These calculated values have been blurred a little, so none is exact.

If you need the binding energy (Fermi level at the conduction band minimum, positive = bound) for substitutional carbon adjacent to substitutional arsenic in c-Si, approximate DFT-HSE06 gives -0.12 eV.
Going by approximate DFT-HSE06, the binding energy (Fermi level at the valence band maximum, positive = bound) for the aluminum vacancy adjacent to magnesium replacing aluminum in w-AlN (remark: Mg_Al–v_Al(+2) can rearrange into a lower defect; the host may rearrange around Mg_Al–v_Al(+2); Mg_Al–v_Al can rearrange into a lower defect; v_Al can rearrange into a lower defect) should be about 0.7 eV.
Based on approximate DFT-HSE06, the binding energy (Fermi level in the middle of the gap, positive = bound) for Ga on Si's site next to Ge on Si's site in 4H-SiC (P63mc) is estimated at about 0.06 eV.
Our approximate DFT-HSE06 estimate of the binding energy (Ge_Si^× + Hf_Si^× → (Ge_Si–Hf_Si)^×, positive = bound) for hafnium replacing silicon adjacent to germanium replacing silicon in α-quartz SiO2 (#154) is about -0.1 eV.
In the case of tantalum replacing zirconium adjacent to nitrogen replacing oxygen in monoclinic ZrO2 (#14) (remark: N_O–Ta_Zr(+8) may not be converged), the binding energy (N_O^••••• + Ta_Zr^• + 2 h⁺ → (N_O–Ta_Zr)^••••••••, positive = bound) from approximate DFT-HSE06 is -0.82 eV.
According to approximate DFT-r2SCAN, the binding energy (In_Si′ + H_i^• → (In_Si–H_i)^×, positive = bound) for In on Si's site next to interstitial H in diamond cubic Si (Fd-3m) equals about 1.07 eV.
Our approximate DFT-r2SCAN estimate of the binding energy (B_Si^× + N_O^• → (B_Si–N_O)^•, positive = bound) for nitrogen replacing oxygen adjacent to boron replacing silicon in zircon-type HfSiO4 (remark: B_Si–N_O(+1) has rearranged away from the named sites) is 2.47 eV.
The short answer is that the approximate DFT-HSE06 binding energy (Fermi level at the valence band maximum, positive = bound) for the sulfur vacancy adjacent to chlorine replacing sulfur in 2H-WS2 (#194) is about 0.09 eV.
The predicted binding energy (Si_Ga^• + H_i^• → (Si_Ga–H_i)^••, positive = bound) for hydrogen in an interstitial position adjacent to silicon replacing gallium in alpha-GaN, using approximate DFT-HSE06, is -0.11 eV.
The value we adopt for the approximate DFT-HSE06 binding energy (Fermi level in the middle of the gap, positive = bound) of phosphorus replacing nitrogen adjacent to phosphorus replacing nitrogen in alpha-GaN is 0.21 eV.
What does approximate DFT-HSE06 give for the binding energy (Be_Al′ + H_i′ → (Be_Al–H_i)′′, positive = bound) of Be on Al's site next to interstitial H in wurtzite AlN (P63mc)? about -0.41 eV.
System: a sulfur-vacancy complex in diamond cubic Si (#227); functional: approximate DFT-HSE06; binding energy (S_Si^• + V_Si^× → (S_Si–V_Si)^•, positive = bound): about 2.4 eV.
Here the binding energy (N_B^• + Si_B^• → (N_B–Si_B)^••, positive = bound) for silicon replacing boron adjacent to a nitrogen-on-boron antisite in h-BN (#194) is given by approximate PBE0 as -0.65 eV.
Approximate DFT-HSE06 puts the binding energy (In_Si′ + V_Si^• → (In_Si–V_Si)^×, positive = bound) for In on Si's site next to a vacancy of Si in diamond cubic Si (Fd-3m) at about 2.3 eV.
If you need the binding energy (Fermi level at the conduction band minimum, positive = bound) for As on Si's site next to Zr on Si's site in α-quartz SiO2 (P3221) (remark: the host may rearrange around As_Si–Zr_Si(-1)), approximate DFT-HSE06 gives 0.77 eV.
With exchange and correlation described by approximate DFT-r2SCAN, the binding energy (Sc_Hf′ + Ta_Hf′ → (Sc_Hf–Ta_Hf)′′, positive = bound) for tantalum replacing hafnium adjacent to scandium replacing hafnium in ferroelectric orthorhombic HfO2 is 0.1 eV.
Approximate DFT-HSE06 | hydrogen in an interstitial position adjacent to beryllium replacing gallium in monoclinic Ga2O3 | binding energy (Be_Ga′ + H_i^• → (Be_Ga–H_i)^×, positive = bound) | 0.62 eV
